* bilayer TaFe2Te2: ML-r2SCAN+rVV10 (remark: this method failed a lab check) work of separation 0.37 J/m^2
* BL InSiS3: ML-r2SCAN+rVV10 (remark: this method failed a lab check) work of separation 0.24 J/m^2
* bilayer CoSb2O3Br2: ML-r2SCAN+rVV10 (remark: this method failed a lab check) work of separation 0.25 J/m^2
* BL BiTe2: ML-r2SCAN+rVV10 (remark: this method failed a lab check) work of separation 0.35 J/m^2
* BL Ta2CS2: ML-r2SCAN+rVV10 (remark: this method failed a lab check) work of separation 0.38 J/m^2
* 2L-PdS2 (SG 160): ML-r2SCAN+rVV10 (remark: this method failed a lab check) work of separation 0.40 J/m^2
* BL Bi4Te3S3: ML-r2SCAN+rVV10 (remark: this method failed a lab check) work of separation 0.28 J/m^2
* BL VOBr2: ML-r2SCAN+rVV10 (remark: this method failed a lab check) work of separation 0.24 J/m^2
* BL SnI2: ML-r2SCAN+rVV10 (remark: this method failed a lab check) work of separation 0.19 J/m^2
* bilayer CaThI6: ML-r2SCAN+rVV10 (remark: this method failed a lab check) work of separation 0.23 J/m^2
* bilayer VSe2Cl2: ML-r2SCAN+rVV10 (remark: this method failed a lab check) work of separation 0.23 J/m^2
* bilayer Hf3Te2: ML-r2SCAN+rVV10 (remark: this method failed a lab check) work of separation 0.46 J/m^2
* bilayer Mg2Tl2Se5: ML-r2SCAN+rVV10 (remark: this method failed a lab check) work of separation 0.28 J/m^2
* bilayer PdPS: ML-r2SCAN+rVV10 (remark: this method failed a lab check) work of separation 0.44 J/m^2
* bilayer Ag2TlSe3: ML-r2SCAN+rVV10 (remark: this method failed a lab check) work of separation 0.40 J/m^2
* bilayer CuInAs2S6: ML-r2SCAN+rVV10 (remark: this method failed a lab check) work of separation 0.29 J/m^2
* bilayer SbSe3: ML-r2SCAN+rVV10 (remark: this method failed a lab check) work of separation 0.32 J/m^2
* bilayer TcCl3: ML-r2SCAN+rVV10 (remark: this method failed a lab check) work of separation 0.23 J/m^2
* BL Cd(OH)2: ML-r2SCAN+rVV10 (remark: this method failed a lab check) work of separation 0.55 J/m^2
* bilayer V2CS2: ML-r2SCAN+rVV10 (remark: this method failed a lab check) work of separation 0.40 J/m^2
* BL MoCu2S4: ML-r2SCAN+rVV10 (remark: this method failed a lab check) work of separation 0.28 J/m^2
* bilayer Mg2Al2Te5: ML-r2SCAN+rVV10 (remark: this method failed a lab check) work of separation 0.23 J/m^2
* BL ZnAl2S4: ML-r2SCAN+rVV10 (remark: this method failed a lab check) work of separation 0.45 J/m^2
* BL TaPd2Se2: ML-r2SCAN+rVV10 (remark: this method failed a lab check) work of separation 0.38 J/m^2